Surrogate-model predictions

Q: What does ML-estimated hybrid DFT (HSE06) give for Ca on Si's site next to interstitial F in alpha-quartz SiO2 (space group P3221) (remark: shallow levels aren't counted)?
A: The transition level ε(-2/-3) measured from the VBM is 4.45 eV.

Q: What does ML-estimated hybrid DFT (HSE06) give for Ba on B's site next to Si on N's site in BN (space group F-43m) (remark: shallow levels aren't counted)?
A: The transition level ε(+1/0) measured from the VBM is 2.19 eV.

Q: What does ML-estimated hybrid DFT (HSE06) give for phosphorus substituting for titanium complexed with tin substituting for titanium (P_{Ti}–Sn_{Ti}) in anatase TiO2?
A: The E_bind ((P_{Ti}–Sn_{Ti})^{+1} formed from P_{Ti}^{+1} + Sn_{Ti}^{0}, positive if bound) is 0.14 eV.

Task: estimate the surrogate hybrid DFT (HSE06) result for sulfur substituting for carbon complexed with the cobalt interstitial (S_{C}–Co_{i}) in 4H-SiC (space group P63mc) (remark: shallow levels aren't counted).
Answer: transition level ε(+2/+1) measured from the VBM 1.55 eV

Q: What does ML-hybrid DFT (HSE06) give for Ta on W's site next to Ti on W's site in 2H-WSe2 (space group P63/mmc)?
A: The E_bind ((Ta_{W}–Ti_{W})^{-1} formed from Ta_{W}^{-1} + Ti_{W}^{0}, positive if bound) is -0.05 eV.

Task: estimate the ML-estimated hybrid DFT (HSE06) result for carbon substituting for hafnium complexed with phosphorus substituting for hafnium (C_{Hf}–P_{Hf}) in monoclinic HfO2 (space group P21/c) (remark: shallow levels aren't counted).
Answer: transition level ε(-1/-3) measured from the VBM 4.28 eV

Task: estimate the ML-hybrid DFT (HSE06) result for magnesium substituting for silicon complexed with a native silicon interstitial (Mg_{Si}–Si_{i}) in Si2N2O (space group Cmc21) (remark: shallow levels aren't counted).
Answer: transition level ε(-2/-4) measured from the VBM 6.35 eV

Task: estimate the ML-predicted hybrid DFT (HSE06) result for Li on La's site next to Sr on Al's site in rhombohedral LaAlO3 (space group R-3c).
Answer: E_bind (neutral pair from neutral constituents, positive if bound) 2.1 eV

Q: What does surrogate hybrid DFT (HSE06) give for silicon substituting for aluminum complexed with tungsten substituting for aluminum (Si_{Al}–W_{Al}) in α-Al2O3 (space group R-3c) (remark: shallow levels aren't counted)?
A: The transition level ε(-1/-2) measured from the VBM is 6.99 eV.

Q: What does ML-hybrid DFT (HSE06) give for calcium substituting for indium complexed with rhenium substituting for indium (Ca_{In}–Re_{In}) in bixbyite In2O3 (remark: shallow levels aren't counted)?
A: The transition level ε(+2/+1) measured down from the CBM is 0.34 eV.

Q: What does ML-hybrid DFT (HSE06) give for lithium substituting for gallium complexed with strontium substituting for gallium (Li_{Ga}–Sr_{Ga}) in beta-Ga2O3?
A: The E_bind ((Li_{Ga}–Sr_{Ga})^{-2} formed from Li_{Ga}^{-1} + Sr_{Ga}^{-1}, positive if bound) is 0.27 eV.

Task: estimate the estimated hybrid DFT (HSE06) result for carbon substituting for nitrogen complexed with a native nitrogen interstitial (C_{N}–N_{i}) in 2H-AlN (remark: shallow levels aren't counted).
Answer: transition level ε(+4/+3) measured down from the CBM 5.42 eV

Task: estimate the ML-hybrid DFT (HSE06) result for arsenic substituting for gallium complexed with indium substituting for gallium (As_{Ga}–In_{Ga}) in wurtzite GaN (space group P63mc).
Answer: E_bind ((As_{Ga}–In_{Ga})^{+2} formed from As_{Ga}^{+2} + In_{Ga}^{0}, positive if bound) 0.07 eV

Q: What does surrogate hybrid DFT (HSE06) give for a substitutional carbon impurity complexed with a substitutional antimony impurity (C_{Ge}–Sb_{Ge}) in diamond-cubic Ge (space group Fd-3m)?
A: The E_bind ((C_{Ge}–Sb_{Ge})^{0} formed from C_{Ge}^{0} + Sb_{Ge}^{+1} + e⁻, positive if bound) is 0.06 eV.

Q: What does ML-predicted DFT (r2SCAN) give for nitrogen diffusing interstitially in zinc-blende CdTe (charge state 0)?
A: The migration barrier is 0.82 eV.

Q: What does surrogate hybrid DFT (HSE06) give for carbon substituting for oxygen complexed with zinc substituting for yttrium (C_{O}–Zn_{Y}) in cubic Y2O3?
A: The E_bind ((C_{O}–Zn_{Y})^{+3} formed from C_{O}^{+4} + Zn_{Y}^{-1}, positive if bound) is 3.5 eV.